ML-r²SCAN+rVV10 with HSE06 band edges predicts that tetragonal BaTiO3(210) with a cubic BaZrO3(100) overlayer has a valence offset (film less substrate) of -0.48 eV. ML-r²SCAN+rVV10 with HSE06 band edges gives cubic BN(100) with a rhombohedral Al2O3(01-12) overlayer a valence offset (film less substrate) of -2.96 eV. ML-r²SCAN+rVV10 with HSE06 band edges predicts that cubic CdF2(110) with a half-Heusler YNiSb(100) overlayer has a valence offset (film less substrate) of 5.26 eV. ML-r²SCAN+rVV10 with HSE06 band edges gives orthorhombic PbZrO3(001) with a pyrite-type PtAs2(100) overlayer, lattice match 2 a valence offset (film less substrate) of 2.01 eV. ML-r²SCAN+rVV10 with HSE06 band edges gives Fm-3m NaCl(100) on Pnnm FeAs2(101) a valence offset (film less substrate) of -3.07 eV. ML-r²SCAN+rVV10 with HSE06 band edges gives Pna21 BeSiN2(010) on Pca21 HfO2(110) a valence offset (film less substrate) of 1.35 eV. ML-r²SCAN+rVV10 with HSE06 band edges predicts that hexagonal K3Bi(0001) with a monoclinic ZnSiO3(100) overlayer has a valence offset (film less substrate) of -3.71 eV. ML-r²SCAN+rVV10 with HSE06 band edges predicts that matlockite-type PbBrF(001) with a trigonal CaO2H2(0001) overlayer has a valence offset (film less substrate) of 1.68 eV. ML-r²SCAN+rVV10 with HSE06 band edges predicts that tetragonal Ca4Sb2O(001) with a hexagonal BaAgSb(10-12) overlayer has a valence offset (film less substrate) of 0.98 eV. ML-r²SCAN+rVV10 with HSE06 band edges predicts that orthorhombic Ca2Ge(100) with an orthorhombic Al2TiO5(010) overlayer has a valence offset (film less substrate) of -4.31 eV. ML-r²SCAN+rVV10 with HSE06 band edges gives hexagonal In2Se3(10-10) with an antiperovskite K3OI(100) overlayer a valence offset (film less substrate) of 0.45 eV. ML-r²SCAN+rVV10 with HSE06 band edges gives orthorhombic Sn2S3(001) with a monoclinic BiVO4(010) overlayer a valence offset (film less substrate) of -2.17 eV. ML-r²SCAN+rVV10 with HSE06 band edges predicts that cubic BaSe(100) with a hexagonal GaS(0001) overlayer has a valence offset (film less substrate) of -1.12 eV. ML-r²SCAN+rVV10 with HSE06 band edges predicts that cubic InP(110) with a cubic SrTiO3(100) overlayer has a valence offset (film less substrate) of -1.94 eV. ML-r²SCAN+rVV10 with HSE06 band edges predicts that orthorhombic Ba2ZnAs2(010) with an orthorhombic V2MoO8(010) overlayer has a valence offset (film less substrate) of -1.89 eV. ML-r²SCAN+rVV10 with HSE06 band edges predicts that tetragonal CdSnP2(110) with a cubic BP(111)A overlayer has a valence offset (film less substrate) of 0.01 eV. ML-r²SCAN+rVV10 with HSE06 band edges gives half-Heusler LiZnP(110) with a triclinic CaGe2O5(010) overlayer, lattice match 2 a valence offset (film less substrate) of -3.84 eV. ML-r²SCAN+rVV10 with HSE06 band edges predicts that tetragonal CuInSe2(101) with a chalcopyrite MgGeP2(001) overlayer has a valence offset (film less substrate) of -0.20 eV. ML-r²SCAN+rVV10 with HSE06 band edges gives fluorite ThO2(111) with a hexagonal AgCoO2(0001) overlayer, lattice match 2 a valence offset (film less substrate) of 2.82 eV. ML-r²SCAN+rVV10 with HSE06 band edges gives cubic SiGe(110) with a perovskite NdGaO3(110) overlayer (remark: 4f levels left out) a valence offset (film less substrate) of -3.99 eV. ML-r²SCAN+rVV10 with HSE06 band edges gives tetragonal Ba2CaWO6(101) with a cubic TlBr(100) overlayer a valence offset (film less substrate) of 0.94 eV. ML-r²SCAN+rVV10 with HSE06 band edges gives P213 FeSi(110) on P63/mmc WSe2(0001) a valence offset (film less substrate) of -0.17 eV. ML-r²SCAN+rVV10 with HSE06 band edges predicts that F-43m SiGe(110) on P-3m1 Pd3P2S8(0001) has a valence offset (film less substrate) of 1.72 eV. ML-r²SCAN+rVV10 with HSE06 band edges gives tetragonal Cu2CdSiTe4(110) with an orthorhombic CaCl2(110) overlayer a valence offset (film less substrate) of -3.39 eV.